BaSr3Li4La4F24 (P-31c) by ML-r2SCAN+rVV10 => valence-band hole effective mass 8.9 mₑ